compound & space group & system & functional & ionisation energy [eV] \\
\hline
AlCu$_3$LiSbO$_6$ & C2/c & (11$\bar{1}$) slab & ML-DFT (r2SCAN) & 4.9 \\
Pb$_6$O$_{10}$Al$_3$Br & Pbcm & (110) slab & ML-r²SCAN+rVV10 & 5.5 \\
CsAgHfTe3 & P21/m & (10-1) surface & ML-r²SCAN+rVV10 & 2.3 \\
K2Zr6O13 & C2/m & (20-1) surface & ML-DFT (r2SCAN) & 5.8 \\